ML estimates for known or invented materials.

When cubic Mg3NF3(100) on zircon-type TbVO4(110) is calculated with ML-r2SCAN+rVV10 with HSE06 band edges (remark: 4f levels left out), the hole barrier from the film into the substrate is 2.07 eV.
When diamond(111) covered by HfPt3 is calculated with ML-DFT-r2SCAN, the specific interface energy γi is 4.05 J/m².
We ran ML-DFT-r2SCAN on N-terminated diamond(001) covered by Yb and found that its specific interface energy γi is 0.83 J/m².
When trigonal EuCoTeO6 (#163) is calculated with ML-DFT-HSE06, the predicted band gap is 2.85 eV.
When a cubic ScPd3(100)/cubic ZnGa2O4(100) stack, lattice match 2 is calculated with ML-r2SCAN+rVV10 (remark: this method failed a lab check), the work per unit area to separate the interface into two free surfaces is 2.99 J/m².
When the (120) surface of La9Al4Si2 (Pm) is calculated with ML-DFT-r2SCAN, the surface energy γ is 0.92 J/m².
We ran ML-DFT-r2SCAN on orthorhombic Ba4Rh3C5 (#58) and found that its compression modulus is 69 GPa.
When the (110) surface plane of orthorhombic Zr3RhS (#63) is calculated with ML-r2SCAN+rVV10, the surface energy γ is 1.82 J/m².
When C5H6O2N2 (P-1) is calculated with ML-r2SCAN and r2SCAN+rVV10, the static relative permittivity is 3.98.
When Al3Sc(111)/Ti-terminated Ti5Si3(10−11) is calculated with ML-r2SCAN+rVV10 (remark: this method failed a lab check), the reversible work per unit area to separate the interface into two free surfaces is 2.82 J/m².
When the cubic NiAl(110)/α-BiTaO4(100) interface is calculated with ML-r2SCAN+rVV10 with HSE06 band edges (remark: this method failed a lab check), the Schottky barrier height for electrons is 1.18 eV.
We ran ML-HSE06, on the structure from r2SCAN on La7Ta3W4O30 (P-1) and found that its HSE06 electronic dielectric constant is 4.25.
We ran ML-DFT-r2SCAN on Ba solute in hcp Co at 900 K and found that its segregation free energy at grain boundaries (ΔF_seg) is -2.03 eV.
We ran ML-r2SCAN+rVV10 on monoclinic K2Li2GeSe4 (#12) and found that its conduction-band effective mass is 0.51 m0.
When cubic Ru4Zn3Sb (#229) is calculated with ML-DFT-r2SCAN, the ΔHf is -0.06 eV atom⁻¹.
We ran ML-DFT-r2SCAN on Sn5O8 (C2/m) (remark: without LO-TO splitting) and found that its highest optical phonon frequency at Γ is 694 cm^-1.
We ran ML-r2SCAN+rVV10 with HSE06 band edges on the tetragonal Ta5Ge3(211)/monoclinic As2Se3(010) interface (remark: this method failed a lab check) and found that its Schottky barrier height for electrons is 1.26 eV.
When hexagonal Ag3Sr3Ca (#176) is calculated with ML-DFT-r2SCAN, the elastic shear modulus is 10.6 GPa.
We ran ML-r2SCAN+rVV10 on ML Bi2Se3 in contact with NbN(100) and found that its ideal work of separation (unrelaxed) is 1.55 J/m².
When orthorhombic La6TbY10Al2Rh (#63) is calculated with ML-DFT-r2SCAN, the electron-phonon resistivity at 300 K is 192 uOhm cm.
We ran ML-DFT-r2SCAN on trigonal Ti4Ga2CO (#164) and found that its bare plasma frequency ωpl is 3.05 eV.
When a hexagonal BN(0001)/orthorhombic Ba2ZnAs2(010) stack is calculated with ML-r2SCAN+rVV10 (remark: this method failed a lab check), the work per unit area to separate the interface into two free surfaces is 0.35 J/m².
When monolayer α-In2Se3 (tetrahedral In down) on WSi2(110) is calculated with ML-r2SCAN+rVV10, the ideal work of separation (unrelaxed) is 1.67 J/m².
When amorphous Sn80As20 oxide is calculated with ML-DFT-r2SCAN (remark: a learned potential made the glass), the static dielectric constant is 13.8.